Estimated by a model fitted to DFT

When the complex formed by indium substituting for hafnium and arsenic substituting for hafnium in monoclinic HfO₂ in P2₁/c, No. 14 is calculated with ML-predicted hybrid DFT (HSE06) (remark: shallow levels aren't counted), the (0/+1) thermodynamic transition level above the valence band edge is 0.5 eV.

When In migration by the vacancy mechanism in SiC in P63mc (4H, on Si's site, paired with a vacancy of Si, charge -2) is calculated with ML-predicted DFT (r2SCAN), the migration barrier is 3.66 eV.

When Ba on Al's site next to Ba on Al's site in theta-Al2O3 in C2/m is calculated with surrogate hybrid DFT (HSE06), the E_bind (positive = bound) for neutral pair from neutral constituents is 0.98 eV.